# Learned estimates of DFT results for known or invented materials (not calculations)

Within ML-HSE06 with spin–orbit coupling, InAsSb (Sb content 12.5%)/In₀.₈₁₂₅Al₀.₁₈₇₅As₀.₆₈₇₅Sb₀.₃₁₂₅ on GaSb(110) (remark: this method failed a lab check) is found to have an electron barrier from the first layer into the second of 0.34 eV. Hg0.1875Zn0.8125Se/InP on GaSb(001) was studied in ML-HSE06 with spin–orbit coupling (remark: this method failed a lab check), where its electron barrier from the first layer into the second equals 0.06 eV. Within ML-HSE06 with spin–orbit coupling, In0.125Ga0.875As/In0.5Al0.5As on GaAs(110) (remark: this method failed a lab check) is found to have an electron barrier from the first layer into the second of 0.15 eV. Within ML-HSE06 with spin–orbit coupling, AlGaAs (Al content 93.75%)/In₀.₄₃₇₅Al₀.₃₁₂₅Ga₀.₂₅P on In₀.₁₂₅Al₀.₈₇₅As(001) (remark: this method failed a lab check) is found to have an electron barrier from the first layer into the second of 0.02 eV. Within ML-HSE06 with spin–orbit coupling, GaAsP (P content 37.5%)/AlGaP (Al content 25%) on Ge(110) (remark: this method failed a lab check) is found to have an electron barrier from the first layer into the second of -0.01 eV. Within ML-HSE06 with spin–orbit coupling, SiGe (Ge content 18.75%)/SiSn (Sn content 6.25%) on Si₀.₅Ge₀.₅(001) (remark: this method failed a lab check) is found to have an electron barrier from the first layer into the second of -0.01 eV. InAs/In₀.₁₈₇₅Al₀.₈₁₂₅As₀.₆₈₇₅Sb₀.₃₁₂₅ on In₀.₆₂₅Al₀.₃₇₅As(001) was studied in ML-HSE06 with spin–orbit coupling (remark: this method failed a lab check), where its electron barrier from the first layer into the second equals 1.13 eV. Within ML-HSE06 with spin–orbit coupling, In₀.₁₈₇₅Ga₀.₈₁₂₅As₀.₀₆₂₅Sb₀.₉₃₇₅/Al₀.₃₇₅Ga₀.₆₂₅As₀.₀₆₂₅Sb₀.₉₃₇₅ on GaSb(001) (remark: this method failed a lab check) is found to have an electron barrier from the first layer into the second of 0.42 eV. InAsP (P content 25%)/AlPSb (Sb content 87.5%) on InAs(001) was studied in ML-HSE06 with spin–orbit coupling (remark: this method failed a lab check), where its electron barrier from the first layer into the second equals 1.15 eV. Within ML-HSE06 with spin–orbit coupling, ZnMgSe (Zn content 87.5%)/AlPSb (Sb content 31.25%) on InAs(001) (remark: this method failed a lab check) is found to have an electron barrier from the first layer into the second of -0.02 eV. Zn₀.₄₃₇₅Cd₀.₅₆₂₅S₀.₅₆₂₅Te₀.₄₃₇₅/Hg₀.₀₆₂₅Mg₀.₉₃₇₅S₀.₅₆₂₅Te₀.₄₃₇₅ on AlP(001) was studied in ML-HSE06 with spin–orbit coupling (remark: this method failed a lab check), where its electron barrier from the first layer into the second equals 0.29 eV. Within ML-HSE06 with spin–orbit coupling, InGaSb (In content 93.75%)/In₀.₄₃₇₅Al₀.₅₆₂₅As₀.₁₂₅Sb₀.₈₇₅ on In₀.₈₁₂₅Ga₀.₁₈₇₅Sb(001) (remark: this method failed a lab check) is found to have an electron barrier from the first layer into the second of 0.46 eV. Within ML-HSE06 with spin–orbit coupling, ZnMgSe (Zn content 43.75%)/Ge on GaAs(110) (remark: this method failed a lab check) is found to have an electron barrier from the first layer into the second of -0.24 eV. Within ML-HSE06 with spin–orbit coupling, Al₀.₀₆₂₅Ga₀.₉₃₇₅P₀.₆₈₇₅Sb₀.₃₁₂₅/AlAsP (P content 31.25%) on Al₀.₃₇₅Ga₀.₆₂₅P(110) (remark: this method failed a lab check) is found to have an electron barrier from the first layer into the second of -0.24 eV. Within ML-HSE06 with spin–orbit coupling, ZnSe/CdSe on InAs(001) (remark: this method failed a lab check) is found to have an electron barrier from the first layer into the second of -0.50 eV. Within ML-HSE06 with spin–orbit coupling, In0.125Al0.5625Ga0.3125N/Al0.0625Ga0.9375N on Al0.1875Ga0.8125N(0001) (remark: this method failed a lab check) is found to have an electron barrier from the first layer into the second of -0.17 eV. GaAsSb (Sb content 75%)/Al₀.₁₂₅Ga₀.₈₇₅As₀.₃₁₂₅Sb₀.₆₈₇₅ on GaAs(001) was studied in ML-HSE06 with spin–orbit coupling (remark: this method failed a lab check), where its electron barrier from the first layer into the second equals 0.04 eV. GaAs0.125P0.875/MgS on GaAs(001) was studied in ML-HSE06 with spin–orbit coupling (remark: this method failed a lab check), where its electron barrier from the first layer into the second equals 0.44 eV. Within ML-HSE06 with spin–orbit coupling, In₀.₃₇₅Al₀.₆₂₅As₀.₈₁₂₅P₀.₁₈₇₅/InGaAs (In content 6.25%) on In₀.₃₇₅Al₀.₆₂₅As(001) (remark: this method failed a lab check) is found to have an electron barrier from the first layer into the second of -0.58 eV. Within ML-HSE06 with spin–orbit coupling, CdSTe (Te content 6.25%)/CdMgS (Cd content 31.25%) on Cd₀.₃₁₂₅Mg₀.₆₈₇₅S(001) (remark: this method failed a lab check) is found to have an electron barrier from the first layer into the second of 0.89 eV. Within ML-HSE06 with spin–orbit coupling, In0.3125Al0.6875P/In0.0625Ga0.9375As0.3125Sb0.6875 on AlAs0.66Sb0.34(110) (remark: this method failed a lab check) is found to have an electron barrier from the first layer into the second of 0.10 eV. Within ML-HSE06 with spin–orbit coupling, AlGaSb (Al content 50%)/In₀.₃₁₂₅Al₀.₆₈₇₅As₀.₃₇₅Sb₀.₆₂₅ on InP(001) (remark: this method failed a lab check) is found to have an electron barrier from the first layer into the second of 0.04 eV. Hg₀.₅Mg₀.₅S₀.₅₆₂₅Se₀.₄₃₇₅/In₀.₆₂₅Al₀.₁₂₅Ga₀.₂₅P on InP(001) was studied in ML-HSE06 with spin–orbit coupling (remark: this method failed a lab check), where its electron barrier from the first layer into the second equals 0.56 eV. InAlP (In content 50%)/In₀.₆₈₇₅Ga₀.₃₁₂₅As₀.₅₆₂₅P₀.₄₃₇₅ on InP(001) was studied in ML-HSE06 with spin–orbit coupling (remark: this method failed a lab check), where its electron barrier from the first layer into the second equals -0.51 eV. Within ML-HSE06 with spin–orbit coupling, ZnCdS (Zn content 18.75%)/ZnSe on GaAs(001) (remark: this method failed a lab check) is found to have an electron barrier from the first layer into the second of 0.68 eV. Within ML-HSE06 with spin–orbit coupling, In₀.₂₅Al₀.₇₅As₀.₄₃₇₅P₀.₅₆₂₅/InAlP (In content 25%) on GaAs₀.₃₇₅P₀.₆₂₅(001) (remark: this method failed a lab check) is found to have an electron barrier from the first layer into the second of -0.04 eV. Within ML-HSE06 with spin–orbit coupling, Si0.53125Ge0.4375Sn0.03125/Si0.125Ge0.875 on Si0.95Ge0.05(001) (remark: this method failed a lab check) is found to have an electron barrier from the first layer into the second of 0.19 eV. In₀.₆₈₇₅Al₀.₃₁₂₅As₀.₉₃₇₅Sb₀.₀₆₂₅/MgS₀.₅Se₀.₀₆₂₅Te₀.₄₃₇₅ on Si₀.₁₈₇₅Ge₀.₈₁₂₅(001) was studied in ML-HSE06 with spin–orbit coupling (remark: this method failed a lab check), where its electron barrier from the first layer into the second equals 0.64 eV. Ge/Si0.9375Sn0.0625 on Si0.5Ge0.5(001) was studied in ML-HSE06 with spin–orbit coupling (remark: this method failed a lab check), where its electron barrier from the first layer into the second equals -0.54 eV. Within ML-HSE06 with spin–orbit coupling, In0.5Al0.5As/InAs on ZnTe(001) (remark: this method failed a lab check) is found to have an electron barrier from the first layer into the second of -0.65 eV. Within ML-HSE06 with spin–orbit coupling, Hg₀.₅₆₂₅Cd₀.₄₃₇₅S₀.₁₂₅Se₀.₈₇₅/HgMgSe (Hg content 37.5%) on GaAs(001) (remark: this method failed a lab check) is found to have an electron barrier from the first layer into the second of 0.81 eV. Within ML-HSE06 with spin–orbit coupling, In0.3125Al0.6875N/In0.1875Ga0.8125N on AlN(10−10) (remark: this method failed a lab check) is found to have an electron barrier from the first layer into the second of -0.24 eV.